Machine-learning estimates, not calculations

Within estimated hybrid DFT (HSE06), a zirconium–iron defect pair (ZrAl–FeAl) in w-AlN (remark: shallow levels aren't counted) is found to have an E_CBM - E(2-/-) of 0.09 eV.

In on C's site next to Na on C's site in 4H-SiC in P63mc was studied in surrogate hybrid DFT (HSE06) (remark: shallow levels aren't counted), where its E(0/+) - E_VBM equals 1.21 eV.

A titanium–chlorine defect pair (TiIn–ClP) in ZB InP was studied in estimated hybrid DFT (HSE06) (remark: shallow levels aren't counted), where its E(0/+) - E_VBM equals 1.23 eV.

Al on Hf's site next to In on Hf's site in HfO2 in Pca21 was studied in ML-predicted hybrid DFT (HSE06) (remark: shallow levels aren't counted), where its E(2-/0) - E_VBM equals 1.44 eV.

Be on Ga's site next to Na on Ga's site in wurtzite GaN in P63mc was studied in estimated hybrid DFT (HSE06), where its binding energy of the complex for Be_Ga⁰ + Na_Ga⁰ -> (Be_Ga–Na_Ga)⁰ (positive if bound) equals 1.23 eV.

Ba on Y's site next to a vacancy of Y in cubic Y2O3 in Ia-3 was studied in estimated hybrid DFT (HSE06) (remark: shallow levels aren't counted), where its E(-/0) - E_VBM equals 1.49 eV.

A silicon–boron defect pair (SiO–BAl) in theta-Al2O3 was studied in ML-estimated hybrid DFT (HSE06), where its binding energy of the complex for B_Al⁰ + Si_O²⁻ -> (B_Al–Si_O)²⁻ (positive if bound) equals 1.35 eV.

Within surrogate hybrid DFT (HSE06), Mo on Ti's site next to Si on Sr's site in tetragonal SrTiO3 in I4/mcm is found to have a binding energy of the complex for Mo_Ti⁺ + Si_Sr²⁺ -> (Mo_Ti–Si_Sr)³⁺ (positive if bound) of 0.04 eV.

A manganese–beryllium defect pair (MnHf–BeZr) in ordered Hf0.5Zr0.5O2 in #7 (ordered alloy phase) was studied in ML-predicted hybrid DFT (HSE06), where its binding energy of the complex for Be_Zr²⁻ + Mn_Hf³⁻ -> (Be_Zr–Mn_Hf)⁵⁻ (positive if bound) equals -0.57 eV.

Within ML-estimated hybrid DFT (HSE06), a sulfur–indium defect pair (SC–InC) in C in #227 (remark: shallow levels aren't counted) is found to have an E_CBM - E(-/0) of 1.04 eV.

An iron–vacancy defect pair (Fe_i–Vac_N) in beta-Si3N4 in #176 was studied in surrogate hybrid DFT (HSE06), where its binding energy of the complex for neutral defects (positive if bound) equals 3.31 eV.

A nickel–fluorine defect pair (Ni_i–F_As) in ZB GaAs was studied in ML-estimated hybrid DFT (HSE06), where its binding energy of the complex for neutral defects (positive if bound) equals 0.79 eV.

Within surrogate hybrid DFT (HSE06), a calcium–arsenic defect pair (CaB–AsN) in h-BN is found to have a binding energy of the complex for neutral defects (positive if bound) of 1.78 eV.

Within ML-estimated hybrid DFT (HSE06), a hydrogen–iodine defect pair (H_i–I_O) in monoclinic ZrO2 in #14 is found to have a binding energy of the complex for I_O⁻ + H_i⁻ -> (I_O–H_i)²⁻ (positive if bound) of 0.33 eV.

Within ML-predicted hybrid DFT (HSE06), a nitrogen–scandium defect pair (N_i–Sc_Si) in α-quartz SiO2 in #154 is found to have a binding energy of the complex for Sc_Si⁻ + N_i⁰ -> (Sc_Si–N_i)⁻ (positive if bound) of 0.49 eV.

A lithium–gallium defect pair (Li_i–Ga_Mo) in 2H-MoS2 was studied in estimated hybrid DFT (HSE06), where its binding energy of the complex for Ga_Mo⁻ + Li_i⁺ -> (Ga_Mo–Li_i)⁰ (positive if bound) equals 0.6 eV.

Within ML-estimated hybrid DFT (HSE06), a vacancy–sodium defect pair (VGa–NaIn) in CuAu-type In0.5Ga0.5As (ordered alloy phase) is found to have a binding energy of the complex for Na_In⁰ + Vac_Ga⁻ + h⁺ -> (Na_In–Vac_Ga)⁰ (positive if bound) of 1.06 eV.

A boron–aluminum defect pair (BIn–AlIn) in cubic In2O3 was studied in ML-estimated hybrid DFT (HSE06), where its binding energy of the complex for Al_In⁰ + B_In⁰ -> (Al_In–B_In)⁰ (positive if bound) equals 0.02 eV.

Within surrogate hybrid DFT (HSE06), a chromium–sodium defect pair (Cr_i–Na_Zn) in wurtzite ZnO in #186 is found to have a binding energy of the complex for Na_Zn⁻ + Cr_i⁺ -> (Na_Zn–Cr_i)⁰ (positive if bound) of 0.86 eV.

Within surrogate DFT (r2SCAN), Fe_i diffusion in rhombohedral YOF (charge state 0) is found to have a migration barrier of 1.69 eV.

An yttrium–fluorine defect pair (YAl–FO) in rhombohedral perovskite LaAlO3 was studied in ML-estimated hybrid DFT (HSE06), where its binding energy of the complex for F_O⁺ + Y_Al⁰ -> (F_O–Y_Al)⁺ (positive if bound) equals 0.22 eV.

Mg on Ga's site next to Se on O's site in β-Ga2O3 in C2/m was studied in ML-predicted hybrid DFT (HSE06), where its binding energy of the complex for Mg_Ga⁻ + Se_O⁰ -> (Mg_Ga–Se_O)⁻ (positive if bound) equals -0.08 eV.

Sb on Zn's site next to interstitial Fe in zinc-blende ZnSe in F-43m was studied in ML-predicted hybrid DFT (HSE06), where its binding energy of the complex for Sb_Zn⁰ + Fe_i⁰ -> (Sb_Zn–Fe_i)⁰ (positive if bound) equals 0.47 eV.

A cobalt–silicon defect pair (Co_i–Si_Ti) in anatase TiO2 was studied in ML-predicted hybrid DFT (HSE06), where its binding energy of the complex for Si_Ti⁰ + Co_i²⁺ -> (Si_Ti–Co_i)²⁺ (positive if bound) equals 0.32 eV.